Machine-learning estimates for possibly hypothetical materials (not calculations)

With ML-r²SCAN+rVV10, we obtain for amorphous Si–Ba–Zr–O–N (20.1 at.% Si, 16.5 at.% Ba, 3.6 at.% Zr, 51.4 at.% O and 8.4 at.% N) (remark: a learned potential made the glass) a density of 4.2 g/cm³.

With ML-r2SCAN, we obtain for Fe61Nb18Si8B13 glass (remark: a learned potential made the glass) a density of 7.4 g/cm³.

Calculations on amorphous La74Zr16Si10 oxide with ML-r²SCAN+rVV10 (remark: a learned potential made the glass) yield a density of 5.9 g/cm³.

Calculations on amorphous 61.3Ta2O5-38.7PbO (mol%) with ML-r²SCAN+rVV10 (remark: a learned potential made the glass) yield a density of 7.8 g/cm³.

With ML-r²SCAN+rVV10, we obtain for amorphous Si0.86Ba0.14O1.376N0.323 (remark: a learned potential made the glass) a density of 3.0 g/cm³.

Calculations on amorphous 88.3HfO2-6.7Ta2O5-5Al2O3 (mol%) with ML-r²SCAN+rVV10 (remark: a learned potential made the glass) yield a density of 8.9 g/cm³.

With ML-r²SCAN+rVV10, we obtain for amorphous Al71Ca29 oxide (remark: a learned potential made the glass) a density of 3.0 g/cm³.

With ML-r²SCAN+rVV10, we obtain for amorphous 87ZrO2-13Ta2O5 (mol%) (remark: a learned potential made the glass) a density of 6.2 g/cm³.